| compound | symmetry | case | theory | remark | (1+/0) donor level above the valence band [eV] |
|---|---|---|---|---|---|
| trigonal CaMg2Bi2 | P-3m1, #164 | calcium self-interstitial | ML-DFT-HSE06 | further charges may be stable | 1.1 |
| orthorhombic CsLaMgTe3 | Cmcm, #63 | tellurium vacancy | ML-DFT-HSE06 | further charges may be stable | 1.8 |